Surrogate-model predictions for known or invented materials

Calculations on monolayer arsenene on NiSi2(110) with ML-r2SCAN+rVV10 yield a work per unit area to rigidly separate the interface of 0.63 J/m^2.
With ML-r2SCAN+rVV10, we obtain for ZrSe2 monolayer on a Tl (0001) electrode a work per unit area to rigidly separate the interface of 0.62 J/m^2.
Calculations on monolayer HfS2 on Cu(111) with ML-r2SCAN+rVV10 yield a work per unit area to rigidly separate the interface of 0.96 J/m^2.
Calculations on PdS2 monolayer on a Bi (0001) electrode with ML-r2SCAN+rVV10 yield a work per unit area to rigidly separate the interface of 0.35 J/m^2.